# Output of a DFT surrogate for materials that may not exist

[ML-r²SCAN] amorphous Ge43Co39Hf18 oxide (remark: a learned potential made the glass): total dielectric constant (electronic + ionic) = 11
[an ML model of a dielectric-dependent hybrid + spin-orbit coupling] interface of CaHf₀.₅Zr₀.₅O₃ with BiScO₃ grown on LaScO₃(001) (remark: this method failed a lab check): valence band discontinuity ΔEv (positive if higher in CaZr₀.₅Hf₀.₅O₃) = -1.3 eV
[ML-r²SCAN and HSE06] Fr₂Am₂Cr₃SO₁₆ (space group P-1, No. 2): static dielectric constant ε0 = 8
[ML-r²SCAN+rVV10] Sc (0001)/MoSe₂ monolayer contact: unrelaxed work of adhesion = 2.2 J/m²
[ML-r²SCAN] YGa₆/InAs (110) Schottky junction: interfacial energy σ = 0.1 J/m²
[ML-r²SCAN] Ba₃LaAlGeO₈(210) slab (space group C2, No. 5): γ_surf = 0.9 J/m²
[ML-r²SCAN] MgSn₂O₅(100) slab (space group Cmcm, No. 63): ionization energy = 6.7 eV
[ML-r²SCAN+rVV10] melt-quenched amorphous Ti-Y-O (cation ratio Ti:Y = 54:46) (remark: a learned potential made the glass): elastic modulus (E) = 121 GPa
[ML-r²SCAN+rVV10] CsInSe₂ (space group I-42d, No. 122): shear modulus = 9 GPa
[ML-r²SCAN] YZrSc2Si4Ru (space group P4/mbm), (101) surface: γ_surf = 1.7 J/m²
[ML-r²SCAN] LaGePdAs2 (space group P4/nmm): shear modulus = 34 GPa
[ML-r²SCAN] melt-quenched amorphous Ti-doped Al₂O₃ (9 cation % Ti) (remark: a learned potential made the glass): total dielectric constant (electronic + ionic) = 10